# Output of a DFT surrogate for real and hypothetical materials (not simulated directly)

CuZn (110)/rutile-type OsO2 (110) by ML-r2SCAN+rVV10 (remark: this method failed a lab check) → work of separation (WoS) 2.02 J/m2
Re (0001)/V-terminated A15-type V3Si (111) by ML-r2SCAN+rVV10 (remark: this method failed a lab check) → work of separation (WoS) 4.77 J/m2
Al3Sc (111)/B-type pentoxide-type Nb2O5 (111) by ML-r2SCAN+rVV10 (remark: this method failed a lab check) → work of separation (WoS) 1.43 J/m2
CuZn (110)/delafossite-type PdCoO2 (01−12) by ML-r2SCAN+rVV10 (remark: this method failed a lab check) → work of separation (WoS) 1.99 J/m2
Pt (001)/TaN (001) (rock salt type) by ML-r2SCAN+rVV10 (remark: this method failed a lab check) → work of separation (WoS) 4.29 J/m2
Ca (001)/rock salt-type VN (001) by ML-r2SCAN+rVV10 (remark: this method failed a lab check) → work of separation (WoS) 1.41 J/m2
Rh (001)/SiC (110) (zinc blende type) by ML-r2SCAN+rVV10 (remark: this method failed a lab check) → work of separation (WoS) 4.30 J/m2
Ag (111)/X1 oxyorthosilicate-type La2SiO5 (−101) by ML-r2SCAN+rVV10 (remark: this method failed a lab check) → work of separation (WoS) 0.70 J/m2
CuPd (110)/orthorhombic perovskite-type LaGaO3 (120) by ML-r2SCAN+rVV10 (remark: this method failed a lab check) → work of separation (WoS) 1.35 J/m2
Pt (001)/B-terminated aluminium diboride-type TaB2 (0001) by ML-r2SCAN+rVV10 (remark: this method failed a lab check) → work of separation (WoS) 4.32 J/m2
Pt (111)/Zr-terminated aluminium diboride-type ZrB2 (0001) by ML-r2SCAN+rVV10 (remark: this method failed a lab check) → work of separation (WoS) 5.99 J/m2
CuAu (101)/scheelite-type PbWO4 (101) by ML-r2SCAN+rVV10 (remark: this method failed a lab check) → work of separation (WoS) 0.57 J/m2
Al (111)/B-terminated CuAl2-type Ta2B (001) by ML-r2SCAN+rVV10 (remark: this method failed a lab check) → work of separation (WoS) 3.24 J/m2
Ru (0001)/zircon-type ScPO4 (100) by ML-r2SCAN+rVV10 (remark: this method failed a lab check) → work of separation (WoS) 0.92 J/m2
Ga (010)/Al-terminated γ-LiAlO2-type LiAlO2 (101) by ML-r2SCAN+rVV10 (remark: this method failed a lab check) → work of separation (WoS) 1.23 J/m2
Ca(001) on CaWO4(001) (scheelite structure) by ML-r2SCAN+rVV10 (remark: this method failed a lab check) → work of separation (WoS) 1.12 J/m2
Rh (111)/rock salt-type BaO (001) by ML-r2SCAN+rVV10 (remark: this method failed a lab check) → work of separation (WoS) 1.07 J/m2
Y (0001)/Zr-terminated orthorhombic perovskite-type SrZrO3 (101) by ML-r2SCAN+rVV10 (remark: this method failed a lab check) → work of separation (WoS) 1.90 J/m2
CuAu (101)/Sn-terminated orthorhombic perovskite-type CaSnO3 (010) by ML-r2SCAN+rVV10 (remark: this method failed a lab check) → work of separation (WoS) 1.43 J/m2
Ce (001)/B-type pentoxide-type Ta2O5 (111) by ML-r2SCAN+rVV10 (remark: this method failed a lab check) → work of separation (WoS) 2.07 J/m2
Pb (001)/rock salt-type NbN (001) by ML-r2SCAN+rVV10 (remark: this method failed a lab check) → work of separation (WoS) 0.97 J/m2
NiAl(110) on ZnTiO3(10−14) (ilmenite structure) by ML-r2SCAN+rVV10 (remark: this method failed a lab check) → work of separation (WoS) 1.22 J/m2
Pt3Sn(111) on TaN(10−10) (tungsten carbide structure) by ML-r2SCAN+rVV10 (remark: this method failed a lab check) → work of separation (WoS) 1.86 J/m2
W (110)/scheelite-type PbWO4 (001) by ML-r2SCAN+rVV10 (remark: this method failed a lab check) → work of separation (WoS) 1.45 J/m2